orthorhombic Cu₂SnTe₃(010)/rhombohedral AlF₃(0001)
functional: ML-r²SCAN+rVV10 with HSE06 band edges
remark: this method failed a lab check
electron injection barrier: 2.94 eV

L21 Co₂FeAl(100)/cubic BaS(100), fit 2
functional: ML-r²SCAN+rVV10 with HSE06 band edges
remark: this method failed a lab check
electron injection barrier: 0.33 eV

amorphous Al51Sb49 oxynitride with 23% N
functional: an ML model of a learned potential
mass density (ρ): 4.35 g/cc

Mg₄TiInO₇(323) slab (P1)
functional: ML-r2SCAN meta-GGA
ionization energy: 2.86 eV